Ca₄Ta₂O₉ (P2₁/c, no. 14) was studied in ML-r2SCAN meta-GGA, where its optical dielectric constant equals 4.00. Within ML-r2SCAN meta-GGA, Na₈GeS₆ (P6₃cm, no. 185) (300 K) is found to have an isotope-pure lattice thermal conductivity (LTC) of 1.37 W/m·K. a-Al₂O₃ covered by crystalline OsHf, with 2 O/nm² at the interface was studied in ML-r2SCAN meta-GGA (remark: a learned potential made the glass; this method failed a lab check), where its EWF equals 3.87 eV. Within ML-r2SCAN+rVV10, hafnium magnesium aluminum silicon oxide glass (Mg/(Hf+Mg+Al+Si) = 0.12, Al/(Hf+Mg+Al+Si) = 0.1, Si/(Hf+Mg+Al+Si) = 0.08) (remark: a learned potential made the glass) is found to have a mass density of 7.90 g/cm³.